Surrogate-model predictions

estimated r2SCAN+rVV10 gives Zr(0001) (P63/mmc)/Pt2Ge3(100) (Pnma) a W_sep of 3.8 J/m^2.